{"compound": "La3SiTe2(103) surface", "space_group": "No. 70", "method": "ML-r²SCAN+rVV10", "surface formation energy [J m-2]": 0.70}
{"compound": "SrAg5(0001)/Ba5Nb4O15(0001) contact", "method": "ML-r²SCAN+rVV10 with HSE06 band edges", "remark": "this method failed a lab check", "n-type Schottky barrier height [eV]": 0.28}
{"compound": "Sn2TiO4", "space_group": "No. 91", "system": "oxygen self-interstitial", "method": "ML-HSE", "remark": "further charges may be stable", "(1+/0) thermodynamic transition level above the valence band edge [eV]": 0.35}
{"compound": "InSb/GaP0.875Sb0.125 interface on GaAs(001)", "method": "ML-HSE06 + spin-orbit coupling", "remark": "this method failed a lab check", "valence band discontinuity ΔE_v (positive if higher in the first layer) [eV]": 1.42}